# A fitted model's guesses for materials that may not exist

Ca₃AlAs₃ (100) surface (Cmce, No. 64), from the bulk band edges by ML-HSE06 hybrid DFT → ionization energy 4.05 eV
AsO₂ (110) surface (C2/c, No. 15), from the bulk band edges by ML-HSE06 hybrid DFT → ionization energy 7.56 eV